Estimates only: a machine-learned model predicted what each named method would give, and no value below is a calculation or measurement. Some random noise has been added.

According to estimated HSE06, the complex binding energy (> 0 is attractive) for neutral pair from neutral constituents for the Pd–Ta complex (Pd<sub>Cu</sub>–Ta<sub>i</sub>) in cuprite (cuprous oxide) equals 1.0 eV.
Estimated binding energy (positive if they attract) (between neutral defects) for B on Ge's site next to interstitial Al in zinc-blende SiGe (F-43m, an ordered alloy) (estimated HSE06): 1.48 eV.
Property: best-site segregation energy (interface minus semiconductor interior); system: one Co atom in an interstitial position at the interface between ScSi and Si (111) (remark: an idealized interface); estimated r²SCAN value: about -1.9 eV.
In the estimated HSE06 description of a Se-on-O substitution complexed with a Be-on-Si substitution (Se$_\text{O}$–Be$_\text{Si}$) in alpha-quartz SiO$_2$ (P3$_2$21), the pairing energy for neutral pair from neutral constituents (energy released on pairing) is 4.0 eV.
For interstitial N located at the Si (111)/Mo3Ge boundary (remark: an idealized interface), the segregation energy (energy change on moving the dopant from inside the semiconductor to its most stable interface site) at the estimated r²SCAN level of theory is -2.8 eV.
